Values estimated by a neural network (not simulated directly)

Calculations on ZrW2N4 [P-31m] with ML-r2SCAN+rVV10 yield a shear modulus of 152 GPa.